Machine-learning estimates, not calculations

formula	symmetry	system	functional	migration barrier [eV]
ZnTe	F-43m	As migration by the vacancy mechanism, zinc-blende, on Zn's site, paired with a vacancy of Zn, charge -1	surrogate r2SCAN meta-GGA	1.75
HfO2	P2_1/c	diffusion of oxygen-site nitrogen via oxygen vacancies, monoclinic, q=+1	ML-HSE06 hybrid DFT	2.36
ZrO2	P4_2/nmc	interstitial silver (Ag(i)) diffusion, tetragonal, q=+1	ML-predicted HSE06 hybrid DFT	1.53
Ga2O3	C2/m	interstitial helium (He(i)) diffusion, β-phase, q=0	ML-r2SCAN meta-GGA	0.56